## KV₂CrIn₂Br₁₂ [No. 163]
ML-r²SCAN+U results
G-modulus: 7.0 GPa